Within ML-r2SCAN+rVV10, monolayer BiOI on ZrSiSe is found to have a Wad (unrelaxed) of 0.24 J m-2. the Pt₃Sn(111)/ML MoSi₂N₄ junction was studied in ML-r2SCAN+rVV10, where its Wad (unrelaxed) equals 0.47 J m-2.